Estimates, from a fitted model

For each compound: ML-estimated high-frequency dielectric constant; ML-estimated formation enthalpy [eV per atom]
TeZr0.9Ti0.1O3: 4.8 -2.45
Mn3Bi2Te3Se3: 15 -0.47
LiNbSiO5: 3.7 -2.93
Ba2Na2C3O9: 2.6 -2.29
Al0.369La0.041In0.03Ga0.56N: 4.8 -1.04
BaCaTe2NiF14: 2.3 -2.76
Si0.76Sn0.19Se: 9 -0.41
PtF2: 3.8 -1.22
Sm4Co2NiIrO12: 6.2 -2.50
BaIn2B2O7: 3.3 -2.52
Ba3Fe2As4O16: 3.3 -2.12
Hf0.16Yb0.84O1.9: 4.3 -3.53
TaO(AsO4): 3.5 -2.26
Cs3TiCoF9: 2.3 -3.16
CrYTeSe2: 11 -1.27
K4Rb2Fe2O5: 3.1 -1.55
KV2O5 (space group Pmmn): 4.2 -2.49
OsNCl: 9 -0.12
CBr: 3.6 0.10
GeAs2S6: 6.1 -0.23
CeSO: 5.8 -3.02
EuBe2Sb2 (space group P-3m1): 12 -0.50
Ba2Ni3H0.15F9.85: 2.3 -3.02
NaF0.9Cl0.1: 1.8 -2.87
KFe(CrO4)2: 4.3 -1.79
SrMg1.5Ba0.5As2: 7.6 -1.15
H7PO6: 2.2 -1.40
InO: 5.4 -1.59
In0.94Al0.06N: 6.7 -0.17
Mg3Ta2Si2Pb3O15: 4.0 -2.67
Sc2WF12: 2.2 -3.42